# Learned estimates of DFT results for known or invented materials

When Ni₃BaSe₄ (space group P2) (T = 300 K) is calculated with ML-r²SCAN, the four-phonon percentage of the total scattering rate of heat-carrying phonons is 13.1.
When Ga₂Ba₂SrN₄ (space group Cm) (T = 300 K) is calculated with ML-r²SCAN, the four-phonon percentage of the total scattering rate of heat-carrying phonons is 7.7.
We ran ML-r²SCAN on ZnMgLi₅As₃ (space group P2₁/c) (T = 300 K) and found that its four-phonon percentage of the total scattering rate of heat-carrying phonons is 11.2.
We ran ML-r²SCAN on Ta₂Ca₄O₉ (space group P3̄c1) (T = 300 K) and found that its four-phonon percentage of the total scattering rate of heat-carrying phonons is 3.88.
We ran ML-r²SCAN on ZrMgN₂ (space group Pnma) (T = 300 K) and found that its four-phonon percentage of the total scattering rate of heat-carrying phonons is 3.02.
When Ca4Zr3Tl2As2O18 (space group R3) (at 300 K) is calculated with ML-r²SCAN, the four-phonon percentage of the total scattering rate of heat-carrying phonons is 11.5.
We ran ML-r²SCAN on PtSrF₆ (space group R3̄) (T = 300 K) and found that its four-phonon percentage of the total scattering rate of heat-carrying phonons is 39.0.
We ran ML-r2SCAN+U on MnCeLi₂O₄ (space group I4̄m2) (T = 300 K) and found that its four-phonon percentage of the total scattering rate of heat-carrying phonons is 18.4.
We ran ML-r²SCAN on Ru₂CaSr₃O₉ (space group P2₁/c) (T = 300 K) and found that its four-phonon percentage of the total scattering rate of heat-carrying phonons is 11.5.
When Tm₆IO₁₂ (space group R3̄) (T = 300 K) is calculated with ML-r²SCAN, the four-phonon percentage of the total scattering rate of heat-carrying phonons is 6.6.
When BiCaF₅ (space group P1̄) (T = 300 K) is calculated with ML-r²SCAN, the four-phonon percentage of the total scattering rate of heat-carrying phonons is 17.8.
We ran ML-r²SCAN on InLa₃Sr₄As₃NO₄ (space group I4̄2m) (T = 300 K) and found that its four-phonon percentage of the total scattering rate of heat-carrying phonons is 11.9.
We ran ML-r²SCAN on CuCs₆Ge₂O₈ (space group P1̄) (T = 300 K) and found that its four-phonon percentage of the total scattering rate of heat-carrying phonons is 17.0.
We ran ML-r²SCAN on Pd₂ZrO₆ (space group R3m) (T = 300 K) and found that its four-phonon percentage of the total scattering rate of heat-carrying phonons is 3.79.
We ran ML-r²SCAN on NbYGa2O6 (space group Pmc21) (at 300 K) and found that its four-phonon percentage of the total scattering rate of heat-carrying phonons is 7.9.
We ran ML-r²SCAN on Na₃ScCr₂O₁₄As₂ (space group P1̄) (T = 300 K) and found that its four-phonon percentage of the total scattering rate of heat-carrying phonons is 22.9.